Within ML-r2SCAN meta-GGA, Co4Mn (I4/mmm) is found to have a shear modulus of 108 GPa.